Predictions of a model fitted to DFT (not calculations)

When an Al-on-Zr substitution (Al(Zr)) in MgZrN₂ (R3̄m, No. 166) is calculated with ML-r²SCAN with HSE06 band edges (remark: further charges may be stable), the transition level above valence band (0/-1) is 0.05 eV.

We ran ML-HSE06 on a C-on-P substitution (C(P)) in In₄AsP₃ (P4̄3m, No. 215) (remark: further charges may be stable) and found that its transition level above valence band (0/-1) is 0.04 eV.

We ran ML-HSE06 on a Cl-on-Se substitution (Cl(Se)) in ZnAlPSe (R3m, No. 160) (remark: further charges may be stable) and found that its transition level above valence band (0/-1) is 2.72 eV.

When a vanadium-on-Sr substitution in Sr₃WO₆ (R3̄, No. 148) is calculated with ML-r²SCAN with HSE06 band edges (remark: further charges may be stable), the transition level above valence band (0/-1) is 4.19 eV.

We ran ML-DD-RSH-CAM on H in an interstitial position (Hᵢ) in CaTi₂O₅ (Pbam, No. 55) (remark: further charges may be stable) and found that its transition level above valence band (0/-1) is 4.99 eV.

When a Cl-on-S substitution (Cl(S)) in MgS (R3m, No. 160) is calculated with ML-HSE06 (remark: further charges may be stable), the transition level above valence band (0/-1) is 4.42 eV.

When Pd on Si's site in NaTaSiO5 (C2/c) is calculated with ML-HSE06 (remark: further charges may be stable), the transition level above valence band (0/-1) is 2.61 eV.

We ran ML-HSE06 on F vacancy in PbAl(OH)2F3 (P-1) (remark: further charges may be stable) and found that its transition level above valence band (0/-1) is 4.96 eV.

When a Fe-on-Rb substitution (Fe(Rb)) in Rb₄MoS₅ (P2₁, No. 4) is calculated with ML-r²SCAN+rVV10 with HSE06 band edges (remark: further charges may be stable), the transition level above valence band (0/-1) is 1.69 eV.

We ran ML-r²SCAN+rVV10 with HSE06 band edges on Nb on Zr's site in ZrSrF6 (P2/c) (remark: further charges may be stable) and found that its transition level above valence band (0/-1) is 7.41 eV.

When a C-on-O substitution (C(O)) in Zn₄BiTePO₁₁ (C2/c, No. 15) is calculated with ML-HSE06 (remark: further charges may be stable), the transition level above valence band (0/-1) is 2.42 eV.

When a vacancy on the Ge sublattice (V(Ge)) in CaAg₂GeS₄ (P4̄2m, No. 111) is calculated with ML-r²SCAN+rVV10 with HSE06 band edges (remark: further charges may be stable), the transition level above valence band (0/-1) is 0.95 eV.

When a vacancy on the Pt sublattice (V(Pt)) in WPt₃S₈ (P6̄m2, No. 187) is calculated with ML-r²SCAN+rVV10 with HSE06 band edges (remark: further charges may be stable), the transition level above valence band (0/-1) is 0.77 eV.

When interstitial H in Cs5Nb2S4Cl9 (Immm) is calculated with ML-r²SCAN+rVV10 with HSE06 band edges (remark: further charges may be stable), the transition level above valence band (0/-1) is 1.33 eV.

We ran ML-HSE06 on Li on Mg's site in MgO (P63mc) (remark: further charges may be stable) and found that its transition level above valence band (0/-1) is 0.96 eV.

We ran ML-r²SCAN with HSE06 band edges on a Se-on-Br substitution (Se(Br)) in Li₂MgBr₄ (Cmmm, No. 65) (remark: further charges may be stable) and found that its transition level above valence band (0/-1) is 1.96 eV.

We ran ML-r²SCAN+rVV10 with HSE06 band edges on a vacancy on the vanadium sublattice (v(V)) in VSb₂Te₄ (R3̄m, No. 166) (remark: further charges may be stable) and found that its transition level above valence band (0/-1) is 0.08 eV.

When a Zr-on-Sc substitution (Zr(Sc)) in ScPSe₃S (P1̄, No. 2) is calculated with ML-DD-RSH-CAM (remark: further charges may be stable), the transition level above valence band (0/-1) is 2.16 eV.

We ran ML-HSE06 on antisite As on the O sublattice (As(O)) in La₃AsO₃ (C2/m, No. 12) (remark: further charges may be stable) and found that its transition level above valence band (0/-1) is 0.20 eV.

When a vacancy on the K sublattice (V(K)) in K₂Cu(H₂P₂O₇)₂·2H₂O (P1̄, No. 2) is calculated with ML-DD-RSH-CAM (remark: further charges may be stable), the transition level above valence band (0/-1) is 3.13 eV.

When an O-on-N substitution (O(N)) in Li₈N₂Se (I4₁md, No. 109) is calculated with ML-r²SCAN with HSE06 band edges (remark: further charges may be stable), the transition level above valence band (0/-1) is 3.03 eV.

We ran ML-r²SCAN+rVV10 with HSE06 band edges on the P self-interstitial (Pᵢ) in Ag₂CdSi₂P₄ (I4̄, No. 82) (remark: further charges may be stable) and found that its transition level above valence band (0/-1) is 0.93 eV.

When antisite S on the Si sublattice (S(Si)) in SiTeS (Cc, No. 9) is calculated with ML-HSE06 (remark: further charges may be stable), the transition level above valence band (0/-1) is 1.49 eV.

We ran ML-HSE06 on a Eu-on-La substitution (Eu(La)) in La₄Al₂O₉ (P2₁/c, No. 14) (remark: further charges may be stable) and found that its transition level above valence band (0/-1) is 3.73 eV.